Approximate values: calculated results with some random noise added.

The approximate r²SCAN upper-bound migration barrier for 2D percolation within the (1 0 0) plane for V(N)-mediated C(N) diffusion in orthorhombic disilicon dinitride oxide (Cmc21, no. 36, q = 0) is 5.41 eV.
For the activation barrier for 3D migration (upper bound) for migration of the Fe interstitial in monoclinic zirconia (P21/c, no. 14, q = 0, unpaired electrons: 2), the approximate r²SCAN value is 2.43 eV.
Within the approximate r²SCAN approximation, the activation barrier for 3D migration (upper bound) for N migration by the interstitial mechanism in NiSi (Pnma, orthorhombic) takes the value 1.8 eV.
The approximate r²SCAN functional places the activation barrier for 3D migration (upper bound) for migration of the Cu interstitial in monoclinic hafnium oxide (P21/c, no. 14, q = +1) at 2.48 eV.
When Na migration by the interstitial mechanism in Y3Al5O12 (Ia-3d, garnet, charge +1) is treated with approximate r²SCAN, the activation barrier for 3D migration (upper bound) is 0.8 eV.
Here the upper-bound migration barrier for 2D percolation within the (1 0 0) plane for V(O)-mediated C(O) diffusion in monoclinic hafnium oxide (P21/c, no. 14, q = 0) is given by approximate r²SCAN as about 2.60 eV.
For the activation barrier for 3D migration (upper bound) of migration of the H interstitial in bulk 2H-tungsten diselenide (P63/mmc, no. 194, q = +1), approximate r²SCAN yields 1.64 eV.
For migration of the In interstitial in rhombohedral yttrium oxyfluoride (R-3m, no. 166, q = +3) (remark: r2SCAN's barrier changed by +0.36 eV from the smaller supercell to the larger, so it may not be converged in the cell's size; In r2SCAN the search met a form with two or more host atoms on other elements' sites, 3.2 eV under the path's top; The lowest form's or the saddle's largest moves, in the smaller cell and then in HSE06, add up to over 0.8 Å, so HSE06's value is less sure), the approximate r²SCAN activation barrier for 3D migration (upper bound) is 3.43 eV.
